{"formula": "GaAlTe3", "sg": "#9", "case": "(010) surface", "xc": "ML-r2SCAN meta-GGA", "surface energy [J/m2]": 0.34}